Surrogate-model predictions

crystal & theory & remark & separation work [J/m²] \\
\hline
AgMg (110)–Ta2O5 (111) (B-type pentoxide structure) interface & ML-estimated r2SCAN+rVV10 & this method failed a lab check: a work of adhesion's change between two substrates & 1.1 \\